Within ML-r2SCAN+rVV10 shifted to the HSE06 gap, Li3Tl9Bi3SCl19 in No. 3 is found to have a direct absorption edge (α = 10 μm⁻¹) of 3.82 eV. Within ML-r2SCAN+U shifted to the HSE06 gap, the silver cobalt vanadium oxide AgCoV4O12 in No. 1 is found to have a direct absorption edge (α = 10 μm⁻¹) of 2.63 eV. Na2PF5 in No. 63 was studied in ML-r2SCAN+rVV10 shifted to the HSE06 gap, where its direct absorption edge (α = 10 μm⁻¹) equals 6.75 eV. SrAs2F12 in No. 5 was studied in ML-r2SCAN+rVV10 shifted to the HSE06 gap, where its direct absorption edge (α = 10 μm⁻¹) equals 9.07 eV. La16Al2Ni8AgO36 in No. 26 was studied in ML-r2SCAN+U shifted to the HSE06 gap, where its direct absorption edge (α = 10 μm⁻¹) equals 2.05 eV. Ba15Ta2Sb4O30 in No. 2 was studied in ML-r2SCAN shifted to the HSE06 gap, where its direct absorption edge (α = 10 μm⁻¹) equals 5.81 eV. Within ML-r2SCAN shifted to the HSE06 gap, the lithium manganese protactinium telluride LiMnPaTe4 in No. 74 is found to have a direct absorption edge (α = 10 μm⁻¹) of 1.78 eV. Within ML-r2SCAN shifted to the HSE06 gap + SOC, Ba4BiAsBr2 in No. 10 is found to have a direct absorption edge (α = 10 μm⁻¹) of 1.89 eV. Hg2BrF in Cm was studied in ML-r2SCAN+rVV10 shifted to the HSE06 gap, where its direct absorption edge (α = 10 μm⁻¹) equals 3.34 eV. Within ML-r2SCAN+U shifted to the HSE06 gap, AgZnF5 in C2/m is found to have a direct absorption edge (α = 10 μm⁻¹) of 2.38 eV. Sr3O2F2 in No. 12 was studied in ML-r2SCAN+rVV10 shifted to the HSE06 gap, where its direct absorption edge (α = 10 μm⁻¹) equals 5.60 eV. Within ML-r2SCAN+rVV10 shifted to the HSE06 gap, Tl2TeBr2I4 in No. 87 is found to have a direct absorption edge (α = 10 μm⁻¹) of 2.64 eV. Cs3AmF8 in I4/mmm was studied in ML-r2SCAN shifted to the HSE06 gap, where its direct absorption edge (α = 10 μm⁻¹) equals 3.96 eV. Within ML-r2SCAN shifted to the HSE06 gap, CuGa2GeS6 in No. 1 is found to have a direct absorption edge (α = 10 μm⁻¹) of 1.66 eV. Within ML-r2SCAN shifted to the HSE06 gap, the magnesium tin oxide Mg2SnO4 in No. 138 is found to have a direct absorption edge (α = 10 μm⁻¹) of 5.42 eV. Within ML-r2SCAN shifted to the HSE06 gap, the calcium indium oxide Ca2In2O5 in No. 46 is found to have a direct absorption edge (α = 10 μm⁻¹) of 4.55 eV. Na4AsInO6 in C2 was studied in ML-r2SCAN shifted to the HSE06 gap, where its direct absorption edge (α = 10 μm⁻¹) equals 5.09 eV. the strontium molybdenum nitride Sr5Mo2N7 in No. 2 was studied in ML-r2SCAN shifted to the HSE06 gap, where its direct absorption edge (α = 10 μm⁻¹) equals 2.88 eV. Within ML-r2SCAN shifted to the HSE06 gap, Nb9Al3Co3BO24 in P-62m is found to have a direct absorption edge (α = 10 μm⁻¹) of 2.35 eV. CaAu2(SO4)4 in C2/m was studied in ML-r2SCAN shifted to the HSE06 gap, where its direct absorption edge (α = 10 μm⁻¹) equals 3.98 eV. Within ML-r2SCAN shifted to the HSE06 gap, KSbB2O6 in No. 31 is found to have a direct absorption edge (α = 10 μm⁻¹) of 6.37 eV. Within ML-r2SCAN+rVV10 shifted to the HSE06 gap, B10H18 in No. 203 is found to have a direct absorption edge (α = 10 μm⁻¹) of 7.37 eV. Within ML-r2SCAN+U shifted to the HSE06 gap, La3InCo2O9 in P-3c1 is found to have a direct absorption edge (α = 10 μm⁻¹) of 4.11 eV. SrCa3GePb3Br16 in No. 25 was studied in ML-r2SCAN+rVV10 shifted to the HSE06 gap, where its direct absorption edge (α = 10 μm⁻¹) equals 4.10 eV.